Learned estimates of DFT results for possibly hypothetical materials

[ML-r2SCAN] monoclinic Cs₃NaCu₈Au₄S₈ (space group C2/m, monoclinic), temperature: 300: κL (avg., isotopically pure, 300 K, r2SCAN-BTE) = 0.6 W/m·K
[ML-r2SCAN] orthorhombic La₃Y₂Al₅Te₁₀ (space group Pnma, orthorhombic): κL (avg., isotopically pure, 300 K, r2SCAN-BTE) = 1.1 W/m·K
[ML-r²SCAN+rVV10] Al2Te2S (space group P3m1), at 300 K: lattice thermal conductivity κ_pure of isotopically pure material = 6 W/m·K
[ML-r²SCAN+rVV10] GaTe (space group C2/m), at 300 K: lattice thermal conductivity κ_pure of isotopically pure material = 6 W/m·K
[ML-r2SCAN] monoclinic Sr₃Cr₆As₄P₂O₃₆ (space group P2₁, monoclinic), at T = 300 K: lattice thermal conductivity κ_pure of isotopically pure material = 0.9 W/m·K
[ML-r2SCAN] Ba3Co(CN)3 (space group P63/m): κL (avg., isotopically pure, 300 K, r2SCAN-BTE) = 2.6 W/m·K
[ML-r2SCAN] monoclinic BiB₂I₃O₁₂ (space group P2, monoclinic), at T = 300 K: lattice thermal conductivity κ_pure of isotopically pure material = 1.4 W/m·K
[ML-r2SCAN] hexagonal CsGa₃(SeO₃)₂F₆ (space group P6₃mc, hexagonal), at T = 300 K: lattice thermal conductivity κ_pure of isotopically pure material = 1.9 W/m·K
[ML-r2SCAN] monoclinic palladium diphosphide (space group P2₁/c, monoclinic), at T = 300 K: lattice thermal conductivity κ_pure of isotopically pure material = 42 W/m·K
[ML-r²SCAN+U] rhombohedral K₂MgNb₆Cl₁₈ (space group R3̄, rhombohedral), at T = 300 K: lattice thermal conductivity κ_pure of isotopically pure material = 0.8 W/m·K
[ML-r²SCAN+rVV10] CsAgHfS3 (space group P21/m), at 300 K: lattice thermal conductivity κ_pure of isotopically pure material = 1.4 W/m·K
[ML-r2SCAN] rhombohedral Li₆LaBi₃ (space group R3̄m, rhombohedral), temperature: 300: κL (avg., isotopically pure, 300 K, r2SCAN-BTE) = 1.8 W/m·K